These calculated values have been blurred a little, so none is exact

approximate HSE06 gives a defect pair of a substitutional Mg impurity at the Ga site and a substitutional Mg impurity at the Ga site in β-gallium oxide a binding energy E_b (positive = bound) for Fermi energy at mid-gap of -0.45 eV.

approximate HSE06 gives a defect pair of a substitutional F impurity at the N site and a substitutional In impurity at the Ga site in gallium nitride (GaN) a binding energy E_b (positive = bound) for Fermi energy at mid-gap of -0.11 eV.

approximate HSE06 gives Hf on Si's site next to P on Si's site in α-quartz SiO2 (space group P3221) a binding energy E_b (positive = bound) for neutral pair from neutral constituents of 0.62 eV.

approximate HSE06 gives a defect pair of a substitutional Ga impurity at the Al site and a substitutional Zn impurity at the Al site in aluminum nitride (AlN) a binding energy E_b (positive = bound) for neutral pair from neutral constituents of -0.21 eV.

approximate HSE06 gives a lanthanum–oxygen divacancy in rhombohedral perovskite lanthanum aluminate a binding energy E_b (positive = bound) for V_La′′′ + V_O• → (V_La–V_O)′′ of 0.87 eV.

approximate HSE06 gives a defect pair of a substitutional Si impurity at the Hf site and a substitutional Si impurity at the Hf site in HZO (HfZrO4) (space group No. 7) (ordered alloy structure) a binding energy E_b (positive = bound) for Si_Hf× + Si_Hf× → (Si_Hf–Si_Hf)× of 0.62 eV.

approximate HSE06 gives a defect pair of a substitutional Ca impurity at the Al site and an Al monovacancy in α-alumina (remark: Ca_Al–v_Al(+2) can rearrange into a lower defect; the host may rearrange around Ca_Al–v_Al(+2); Ca_Al–v_Al can rearrange into a lower defect; v_Al(+2) can rearrange into a lower defect; the host may rearrange around v_Al(+2); v_Al can rearrange into a lower defect) a binding energy E_b (positive = bound) for Ca_Al× + V_Al•• → (Ca_Al–V_Al)•• of 1.59 eV.

approximate HSE06 gives a defect pair of a substitutional Al impurity at the Si site and a Si monovacancy in 3C-silicon carbide (space group No. 216) (remark: Al_Si–v_Si(+1) can rearrange into a lower defect; Al_Si–v_Si can rearrange into a lower defect; Al_Si(0) may not be converged; v_Si(+1) can rearrange into a lower defect; v_Si can rearrange into a lower defect) a binding energy E_b (positive = bound) for Fermi energy at the valence band edge of 0.46 eV.

approximate HSE06 predicts that C on O's site next to W on Hf's site in monoclinic HfO2 (space group P21/c) (remark: the host may rearrange around C_O–W_Hf(+8); C_O–W_Hf(+8) may not be converged; C_O–W_Hf can rearrange into a lower defect; the host may rearrange around C_O(+6); C_O(+6) may not be converged) has a binding energy E_b (positive = bound) for C_O•••••• + W_Hf•• → (C_O–W_Hf)•••••••• of -2.36 eV.

approximate HSE06 predicts that a defect pair of a substitutional Ga impurity at the Sn site and H at an interstitial site in α-tin monoxide has a binding energy E_b (positive = bound) for Ga_Sn′ + H_i• → (Ga_Sn–H_i)× of 1.76 eV.

approximate HSE06 predicts that a defect pair of a substitutional Sn atom and O at an interstitial site in silicon (Si) has a binding energy E_b (positive = bound) for neutral pair from neutral constituents of -0.02 eV.

approximate HSE06 gives the Sb–vacancy pair (E center) in germanium (Ge) a binding energy E_b (positive = bound) for Sb_Ge• + V_Ge′′ → (Sb_Ge–V_Ge)′ of 1.09 eV.

approximate HSE06 predicts that a defect pair of a substitutional Hf impurity at the In site and a substitutional Zn impurity at the In site in bixbyite indium oxide has a binding energy E_b (positive = bound) for Hf_In• + Zn_In′ → (Hf_In–Zn_In)× of 0.27 eV.

approximate HSE06 predicts that a defect pair of a substitutional C impurity at the B site and a substitutional Mg impurity at the B site in c-boron nitride has a binding energy E_b (positive = bound) for C_B• + Mg_B× → (C_B–Mg_B)• of 0.48 eV.

approximate HSE06 gives a defect pair of a substitutional Si impurity at the Ga site and a substitutional Si impurity at the Ga site in CuAu-type GaInAs2 (ordered alloy structure) (remark: Si_Ga–Si_Ga(+2) can rearrange into a lower defect) a binding energy E_b (positive = bound) for Si_Ga• + Si_Ga• → (Si_Ga–Si_Ga)•• of -0.14 eV.

approximate HSE06 gives a defect pair of a Si antisite on the N site and a N monovacancy in β-silicon nitride a binding energy E_b (positive = bound) for Si_N• + V_N• → (Si_N–V_N)•• of 0.21 eV.